1. Y2CoSn (P3): ML-r2SCAN highest plasma frequency ω_p in any direction 1.89 eV
2. Sr2Ta2Si2C (P42/mcm, #132): ML-r2SCAN highest plasma frequency ω_p in any direction 3.39 eV
3. SrTaAl (Pnma, #62): ML-r2SCAN highest plasma frequency ω_p in any direction 2.77 eV
4. Ag5Cd2Sb5F (I-4, #82): ML-r2SCAN+rVV10 highest plasma frequency ω_p in any direction 3.15 eV
5. Ta9Al3In4Si8Ru2 (R-3, #148): ML-r2SCAN highest plasma frequency ω_p in any direction 2.42 eV
6. Ce6GeAs2S3 (C2/m): ML-r2SCAN+rVV10 highest plasma frequency ω_p in any direction 2.18 eV
7. Zr2Ni9Sb (P4/mmm, #123): ML-r2SCAN highest plasma frequency ω_p in any direction 2.36 eV
8. V2FeNi9 (P4/mmm, #123): ML-r2SCAN highest plasma frequency ω_p in any direction 2.66 eV